{"formula": "K0.5Ag0.5NbO3/La0.5Y0.5Al0.25Sc0.75O3 heterojunction grown on NdGaO3(001)", "xc": "an ML model of a dielectric-dependent hybrid + SOC", "remark": "this method failed a lab check", "conduction band lineup (La0.5Y0.5Al0.25Sc0.75O3 measured from K0.5Ag0.5NbO3) [eV]": 3.42}
{"formula": "LaSc0.5In0.5O3/YInO3 heterojunction grown on Ba0.5Sr0.5ZrO3(001)", "xc": "an ML model of a dielectric-dependent hybrid + SOC", "remark": "this method failed a lab check", "conduction band lineup (YInO3 measured from LaSc0.5In0.5O3) [eV]": -1.61}